Estimated by a model fitted to DFT

ML-predicted r2SCAN+rVV10 predicts that the La (111)/molybdenum disilicide-type WSi<sub>2</sub> (001) interface (remark: this method has passed no lab check, and failed one on pairs that react) has a W<sub>sep</sub> of 3.4 J m⁻².

ML-predicted r2SCAN+rVV10 predicts that a film of TiSb<sub>2</sub> (101) [I4/mcm] on Pt<sub>2</sub>Ge (10-10) [P-62m] has a W<sub>sep</sub> of 2.5 J m⁻².